Estimates, from a fitted model

Columns: ML-estimated Debye temperature [K]; ML-estimated highest phonon frequency [cm⁻¹]; ML-estimated room-temperature thermal conductivity [W/m·K]
BaSiS: 276 470 1.57
Mo2.95Re2.05Si3: 380 480 12.9
Re₀.₉₂Mo₀.₀₈ intermetallic: 388 170 30.2
platinum iron nitride PtFe₃N: 325 570 10.4
Sb₀.₃₅Pt₀.₆₅Te₂: 190 170 2.12
Sb₂TbRu₂: 251 250 13.2
lutetium thulium nickel boride Lu₁.₆Tm₀.₀₅Ni₂₁B₆: 431 600 24.8
NiCa₂Sr₂Se₂O₂: 277 490 1.98
V₂Si₀.₇₇₃₅Ge₀.₁₃₆₅N: 615 640 19.4
Eu₀.₄Ta₀.₆ intermetallic: 164 180 9.8
Co₀.₂Fe₁.₈CrGa intermetallic: 412 290 7.5
ScBaMn intermetallic: 172 230 2.07
monoclinic NaSmTe₂O₈ [No. 15]: 368 800 2.46
BaCr0.9Ge0.1FeAs2: 262 290 2.13
SrGe₁₂Ir₄: 236 260 5.4
rhombohedral Dy₂AsS [No. 166]: 299 240 23.1